Estimated by a model fitted to DFT

Compound	Functional	Remark	Result
orthorhombic Cu2GeTe3(010) on top of tetragonal Dy2O2Te(103)	estimated r2SCAN+rVV10	this method failed a lab check: work of separation	interface separation energy 0.43 J/m²
cubic HoTl(110) on top of TiO2(110) (P4_2/mnm)	estimated r2SCAN+rVV10	this method failed a lab check: work of separation	interface separation energy 2.17 J/m²
Fm-3m InTe(111) on Fm-3m ScB12(111)	estimated r2SCAN+rVV10	-	interface separation energy 1.74 J/m²
Pm-3m YbHg(111) on P-3m1 La2O2Se(0001)	estimated r2SCAN+rVV10	this method failed a lab check: work of separation	interface separation energy 0.87 J/m²
Sr(111)/Y2Si2O7(111) (thortveitite structure) stack	estimated r2SCAN+rVV10	this method failed a lab check: a work of adhesion's change between two substrates	work of interfacial separation per unit area 0.94 J/m²
monoclinic NbSb2(10-1) on top of cubic Cs2SnCl6(111)	estimated r2SCAN+rVV10	this method failed a lab check: work of separation	interface separation energy 0.24 J/m²
Fm-3m LiI(111) on Fm-3m PbSe(100)	estimated r2SCAN+rVV10	-	interface separation energy 0.37 J/m²
monoclinic As2Te3(001) on top of trigonal MgI2(0001)	estimated r2SCAN+rVV10	-	interface separation energy 0.2 J/m²